Estimates for ideal, clean interfaces

According to ML-estimated r2SCAN+rVV10, Tc(0001) on top of Ru7B3(0001) has an interfacial work of separation of 5.4 J m-2.

At the ML-estimated r2SCAN+rVV10 level, RbTmS2(0001) on top of TlErS2(0001) shows an interfacial work of separation of 0.8 J m-2.

According to ML-estimated r2SCAN+rVV10, I41/amd Sn(110) on Pnma Ir2Si(010) has an interfacial work of separation of 2.6 J m-2.

At the ML-estimated r2SCAN+rVV10 level, WN(0001) on top of CdAs2(110) (remark: this method failed a lab check: work of separation) shows an interfacial work of separation of 2.3 J m-2.

According to ML-estimated r2SCAN+rVV10, Pnma Ru4Si3(001) on P4mm BaTiO3(100) (remark: this method failed a lab check: work of separation) has an interfacial work of separation of 1.9 J m-2.

According to ML-estimated r2SCAN+rVV10, I4/mmm In(001) on P21/m Nb2Se3(10-1) has an interfacial work of separation of 0.7 J m-2.

At the ML-estimated r2SCAN+rVV10 level, BaNb4O6(001) on top of tetragonal BaTiO3(100) (remark: this method failed a lab check: work of separation) shows an interfacial work of separation of 3 J m-2.

According to ML-estimated r2SCAN+rVV10, Fm-3m Cu(110) on R-3m La2GeI2(0001) (remark: this method failed a lab check: work of separation) has an interfacial work of separation of 0.6 J m-2.

At the ML-estimated r2SCAN+rVV10 level, rhombohedral LaAlO3(01-12) on top of NdScO3(100) shows an interfacial work of separation of 1.6 J m-2.

At the ML-estimated r2SCAN+rVV10 level, TiW(100) [bcc (100)] on top of TmIn3(100) shows an interfacial work of separation of 3.5 J m-2.

At the ML-estimated r2SCAN+rVV10 level, I4/mmm La2BiO2(103) on F-43m ZnSe(110) (remark: this method failed a lab check: work of separation) shows an interfacial work of separation of 0.6 J m-2.

According to ML-estimated r2SCAN+rVV10, the interface between Sb(0001) and Sr-terminated SrVO3(001) (cubic perovskite structure) (remark: this method has passed no lab check, and failed one on pairs that react) has an interfacial work of separation of 0.6 J m-2.

At the ML-estimated r2SCAN+rVV10 level, TmAu(110) on top of BaNiO3(10-10) (remark: this method failed a lab check: work of separation) shows an interfacial work of separation of 3.1 J m-2.

According to ML-estimated r2SCAN+rVV10, TmIn3(110) on top of Nb3Pt(110) has an interfacial work of separation of 3.2 J m-2.

According to ML-estimated r2SCAN+rVV10, Ti5Al2C3(0001) on top of NbP(103) has an interfacial work of separation of 4.3 J m-2.

According to ML-estimated r2SCAN+rVV10, Fm-3m Ir(100) on Pbcn Mo2C(111) has an interfacial work of separation of 5.3 J m-2.

According to ML-estimated r2SCAN+rVV10, the interface between Rh(111) and HfSi2(101) (C49 structure) (remark: this method has passed no lab check, and failed one on pairs that react) has an interfacial work of separation of 4.6 J m-2.

According to ML-estimated r2SCAN+rVV10, P3m1 CuScS2(11-20) on Fmmm Cs2P3(111) has an interfacial work of separation of 0.5 J m-2.

At the ML-estimated r2SCAN+rVV10 level, LaRu2(110) on top of Sr3V2O8(01-12) (remark: this method failed a lab check: work of separation) shows an interfacial work of separation of 1.5 J m-2.

According to ML-estimated r2SCAN+rVV10, WC(11-20) on top of SrSb2O6(10-11) (remark: this method failed a lab check: work of separation) has an interfacial work of separation of 2.7 J m-2.

At the ML-estimated r2SCAN+rVV10 level, BaPd(010) on top of Ti9Se2(100) shows an interfacial work of separation of 1.8 J m-2.

At the ML-estimated r2SCAN+rVV10 level, Pt6Si5(001) on top of Ba2BiSbO6(10-14) (remark: this method failed a lab check: work of separation) shows an interfacial work of separation of 1.6 J m-2.

According to ML-estimated r2SCAN+rVV10, Hf3Si2(110) on top of Ni3Ge(110) has an interfacial work of separation of 5.6 J m-2.

At the ML-estimated r2SCAN+rVV10 level, Pnma Ir2Si(001) on I4/mmm Gd2BiO2(001) shows an interfacial work of separation of 3.4 J m-2.

At the ML-estimated r2SCAN+rVV10 level, TaN(11-20) (P-62m) on top of NbSb2(20-1) shows an interfacial work of separation of 0.9 J m-2.

According to ML-estimated r2SCAN+rVV10, TaIr3(111) on top of InSb(111)A (remark: this method failed a lab check: work of separation) has an interfacial work of separation of 2.5 J m-2.

According to ML-estimated r2SCAN+rVV10, PtAs2(100) on top of CsCl(110) has an interfacial work of separation of 0.3 J m-2.

According to ML-estimated r2SCAN+rVV10, Mg(0001) on top of CeO2(111) (remark: this method failed a lab check: work of separation) has an interfacial work of separation of 1.6 J m-2.

At the ML-estimated r2SCAN+rVV10 level, F-43m ThNiSn(110) on P213 ZrOS(110) shows an interfacial work of separation of 1.4 J m-2.

At the ML-estimated r2SCAN+rVV10 level, the interface between Cu(111) and BaF2(111) (fluorite structure) (remark: this method failed a lab check: a work of adhesion's change between two substrates) shows an interfacial work of separation of 0.5 J m-2.

At the ML-estimated r2SCAN+rVV10 level, NbTe2(20-1) on top of PtTe2(0001) shows an interfacial work of separation of 0.3 J m-2.

According to ML-estimated r2SCAN+rVV10, MnIr(110) on top of cubic SrZrO3(100) (remark: this method failed a lab check: work of separation) has an interfacial work of separation of 1.7 J m-2.